A fitted model's guesses for possibly hypothetical materials (not calculations)

With ML-DFT (r2SCAN), we obtain for amorphous Zn53Al47 oxide (remark: a learned potential made the glass) a static dielectric constant of 10.
With ML-DFT (r2SCAN), we obtain for amorphous Hf<sub>0.58</sub>Zr<sub>0.2</sub>Lu<sub>0.16</sub>Si<sub>0.06</sub>O<sub>0.75</sub>N<sub>0.78</sub> (remark: a learned potential made the glass) a static dielectric constant of 24.
With ML-DFT (r2SCAN), we obtain for amorphous Sb33Pb13Hf26Ga28 (remark: a learned potential made the glass) a static dielectric constant of 24.
Calculations on amorphous ZnO–Na<sub>2</sub>O (84.4 mol% ZnO, 15.6 mol% Na<sub>2</sub>O) with ML-DFT (r2SCAN) (remark: a learned potential made the glass) yield a static dielectric constant of 11.
Calculations on amorphous Y<sub>2</sub>O<sub>3</sub>-B<sub>2</sub>O<sub>3</sub> (molar ratio 55:45) with ML-DFT (r2SCAN) (remark: a learned potential made the glass) yield a static dielectric constant of 12.
Calculations on amorphous H<sub>24</sub>Si<sub>76</sub> (density 1.901 g/cm³) with ML-DFT (r2SCAN) (remark: a learned potential made the glass) yield a static dielectric constant of 11.
Calculations on amorphous Hf51Ga33Si16 oxynitride with 30% N with ML-DFT (r2SCAN) (remark: a learned potential made the glass) yield a static dielectric constant of 16.
Calculations on amorphous Ga37Zn30In17Ni16 oxide with ML-DFT (r2SCAN) (remark: a learned potential made the glass) yield a static dielectric constant of 13.
Calculations on amorphous Se<sub>71</sub>Sn<sub>17</sub>S<sub>12</sub> with ML-DFT (r2SCAN) (remark: a learned potential made the glass) yield a static dielectric constant of 10.
With ML-DFT (r2SCAN), we obtain for amorphous GeO<sub>2</sub>–ZrO<sub>2</sub>–Ta<sub>2</sub>O<sub>5</sub>–Bi<sub>2</sub>O<sub>3</sub> (64.8 mol% GeO<sub>2</sub>, 23.5 mol% ZrO<sub>2</sub>, 7.3 mol% Ta<sub>2</sub>O<sub>5</sub>, 4.5 mol% Bi<sub>2</sub>O<sub>3</sub>) (remark: a learned potential made the glass) a static dielectric constant of 11.
Calculations on amorphous Si83Sr11Y6 oxide with ML-DFT (r2SCAN) (remark: a learned potential made the glass) yield a static dielectric constant of 5.6.
With ML-DFT (r2SCAN), we obtain for amorphous In<sub>2</sub>O<sub>3</sub>–SnO<sub>2</sub>–ZnO–GeO<sub>2</sub> (24.2 mol% In<sub>2</sub>O<sub>3</sub>, 31.1 mol% SnO<sub>2</sub>, 28.6 mol% ZnO, 16.1 mol% GeO<sub>2</sub>) (remark: a learned potential made the glass) a static dielectric constant of 14.
With ML-DFT (r2SCAN), we obtain for amorphous Si<sub>0.56</sub>Bi<sub>0.37</sub>B<sub>0.07</sub>O<sub>0.56</sub>N<sub>0.81</sub> (remark: a learned potential made the glass) a static dielectric constant of 14.
With ML-DFT (r2SCAN), we obtain for amorphous Al<sub>0.63</sub>La<sub>0.26</sub>Zr<sub>0.11</sub>O<sub>1.21</sub>N<sub>0.23</sub> (remark: a learned potential made the glass) a static dielectric constant of 15.
Calculations on amorphous Se<sub>31</sub>Si<sub>26</sub>Ge<sub>24</sub>As<sub>19</sub> with ML-DFT (r2SCAN) (remark: a learned potential made the glass) yield a static dielectric constant of 13.
With ML-DFT (r2SCAN), we obtain for amorphous Ta<sub>2</sub>O<sub>5</sub>–HfO<sub>2</sub>–Nb<sub>2</sub>O<sub>5</sub> (52.9 mol% Ta<sub>2</sub>O<sub>5</sub>, 34.7 mol% HfO<sub>2</sub>, 12.4 mol% Nb<sub>2</sub>O<sub>5</sub>) (remark: a learned potential made the glass) a static dielectric constant of 19.
Calculations on amorphous MgO–Y<sub>2</sub>O<sub>3</sub>–In<sub>2</sub>O<sub>3</sub> (63 mol% MgO, 28.8 mol% Y<sub>2</sub>O<sub>3</sub>, 8.2 mol% In<sub>2</sub>O<sub>3</sub>) with ML-DFT (r2SCAN) (remark: a learned potential made the glass) yield a static dielectric constant of 15.
With ML-DFT (r2SCAN), we obtain for amorphous Zn66Hf17Al10B7 oxide (remark: a learned potential made the glass) a static dielectric constant of 13.
Calculations on amorphous SiO<sub>2</sub>–B<sub>2</sub>O<sub>3</sub>–Na<sub>2</sub>O–Al<sub>2</sub>O<sub>3</sub> (67.5 mol% SiO<sub>2</sub>, 11.9 mol% B<sub>2</sub>O<sub>3</sub>, 11.9 mol% Na<sub>2</sub>O, 8.6 mol% Al<sub>2</sub>O<sub>3</sub>) with ML-DFT (r2SCAN) (remark: a learned potential made the glass) yield a static dielectric constant of 4.9.
With ML-DFT (r2SCAN), we obtain for amorphous SiO<sub>2</sub>–La<sub>2</sub>O<sub>3</sub>–TeO<sub>2</sub> (72.3 mol% SiO<sub>2</sub>, 20.5 mol% La<sub>2</sub>O<sub>3</sub>, 7.2 mol% TeO<sub>2</sub>) (remark: a learned potential made the glass) a static dielectric constant of 11.
Calculations on amorphous Zr<sub>88</sub>H<sub>12</sub> (density 2.066 g/cm³) with ML-DFT (r2SCAN) (remark: a learned potential made the glass) yield a static dielectric constant of 16.
Calculations on amorphous ZnO–Ga<sub>2</sub>O<sub>3</sub>–SnO<sub>2</sub> (72.8 mol% ZnO, 15.6 mol% Ga<sub>2</sub>O<sub>3</sub>, 11.6 mol% SnO<sub>2</sub>) with ML-DFT (r2SCAN) (remark: a learned potential made the glass) yield a static dielectric constant of 13.
With ML-DFT (r2SCAN), we obtain for amorphous Zr<sub>0.55</sub>Al<sub>0.37</sub>Si<sub>0.08</sub>O<sub>0.96</sub>N<sub>0.57</sub> (remark: a learned potential made the glass) a static dielectric constant of 19.
Calculations on amorphous Ga85B15 oxynitride with 58% N with ML-DFT (r2SCAN) (remark: a learned potential made the glass) yield a static dielectric constant of 12.